A fitted model's guesses for known or invented materials (not simulated directly)

Compound & Functional & Remark & n-type SBH [eV] \\
\hline
LaCu2 on c-BN(001) & ML-r2SCAN with HSE06 band edges & this method failed a lab check & 3.59 \\
WN on ZnO(0001) & ML-r2SCAN with HSE06 band edges & this method failed a lab check & -0.57 \\
VNi₂Ga in contact with ZnO(10-10) & ML-r2SCAN with HSE06 band edges & this method failed a lab check & -0.18 \\
TiB2 on 3C-SiC(001) & ML-r2SCAN with HSE06 band edges & this method failed a lab check & 0.32 \\